Properties predicted by machine learning for materials that may not exist.

Calculations on vacancy-mediated Mo self-diffusion in WMo2 (space group Fd-3m) (path: the easiest) with ML-r2SCAN on a learned potential's paths yield a migration barrier of 1.30 eV.
With ML-r2SCAN on a learned potential's paths, we obtain for migration of the Ba interstitial in barium titanium oxide (BaTiO3) (space group R-3) (ion charge: 2, path: the easiest) a migration barrier of 0.46 eV.
Calculations on Cr migration by the vacancy mechanism in Cr3Ge (space group P42/n) (path: the easiest) with ML-r2SCAN on a learned potential's paths yield a migration barrier of 1.11 eV.
With ML-r2SCAN on a learned potential's paths, we obtain for O migration by the vacancy mechanism in Rb3CeU2O9 (space group P3m1) (charge: -2, path: the easiest) a migration barrier of 0.84 eV.
Calculations on S migration by the vacancy mechanism in HgS (space group F-43m) (charge: -2, path: the easiest) with ML-HSE06 on a learned potential's paths yield a migration barrier of 0.67 eV.
Calculations on migration of the Cl interstitial in C8H5ClO3 (space group P2_1/c) (ion charge: 3, path: the easiest) with ML-HSE06 on a learned potential's paths yield a migration barrier of 0.65 eV.
Calculations on Zn migration by the interstitial mechanism in Zn3NiS4 (space group I-42m) (charge: 2, path: the easiest) with ML-r2SCAN on a learned potential's paths yield a migration barrier of 0.52 eV.
With ML-r2SCAN on a learned potential's paths, we obtain for vacancy-mediated Ca self-diffusion in Ca5Si8O21 (space group C2/c) (ion charge: 2, path: the easiest) a migration barrier of 1.63 eV.
With ML-HSE06 on a learned potential's paths, we obtain for migration of the K interstitial in RbKCdBr4 (space group Imma) (ion charge: 1, path: the easiest) a migration barrier of 0.11 eV.
With ML-HSE06 on a learned potential's paths, we obtain for vacancy-mediated C self-diffusion in C8H12BrNO3 (space group P1) (ion charge: 2, path: the easiest) a migration barrier of 0.85 eV.
With ML-HSE06 on a learned potential's paths, we obtain for vacancy-mediated N self-diffusion in trihafnium tetranitride (Hf3N4) (space group Pnma) (ion charge: -3, path: the easiest) a migration barrier of 1.68 eV.
Calculations on migration of the Ga interstitial in gallium mononitride (GaN) (space group P6_3mc) (ion charge: 3, path: the easiest) with ML-r2SCAN on a learned potential's paths yield a migration barrier of 0.70 eV.